A fitted model's guesses for materials that may not exist.

KNa₂LiSn₄N₄ (P1) was studied in ML-r²SCAN+rVV10, where its electron effective mass equals 0.50 m_e.